Machine-learning estimates, not calculations

The Sb_Si substitutional defect with P at a site normally held by C as its nearest neighbour in 4H-SiC was studied in estimated HSE06 (remark: shallow levels aren't counted), where its transition level above valence band (+2/0) equals 2.68 eV. Within ML-estimated HSE06, a single F interstitial and one Li atom in an interstitial position on neighbouring sites in polar orthorhombic HfO2 (remark: shallow levels aren't counted) is found to have a 0/-2 thermodynamic level (from VBM) of 5.63 eV.